Estimates, from a fitted model

Columns: ML-estimated Debye temperature θ_D [K]; ML-estimated thermal conductivity λ [W/(cm K)]; ML-estimated melting point [kelvin]
Pt9Co2Sr (P6/mmm, no. 191) 260 0.23 1717
Ni0.765Pd0.085V2Se4 260 0.022 1280
TaSe1.48Te0.52 170 0.053 1504
Ba2CoCu2P2O2 290 0.038 1495
Ni0.2Mn0.8 410 0.15 1400
ZrSi2Ni4Sb4 (I-42m, no. 121) 350 0.035 1306
LaSr0.7Ba0.3NiO4 380 0.030 1825
Ta0.01Nb0.99Si2 680 0.26 2230
LiVCoO4 520 0.027 1344
Si0.05Sn3.95P2.65 260 0.15 805
Cs2Hf3Zn3Se10 170 0.0075 1416
Ta6W6C 320 0.22 2750
Os2BaN2 290 0.09 1967
CsHf2Al 140 0.060 1310
PtGe3O8 590 0.15 1424
PtBaAs 200 0.055 1590
Pt2Mo3Si3 360 0.11 1848
Mo2Zr6HoK7O23 460 0.022 1768
Cr6Ni6C 480 0.039 1476
Hf0.83Ta0.17 190 0.19 2156
La2GdO2 240 0.072 1917
Pt7Al22ScZr7 390 0.13 1711
SrGa0.77Al0.23Ge 270 0.11 1254
ZnAl2 390 1.4 853